Values estimated by a neural network for materials that may not exist.

We ran ML-r²SCAN and HSE06 on monoclinic Cd3CuPtO6 [C2/c, #15] and found that its static dielectric constant ε0 is 11.6.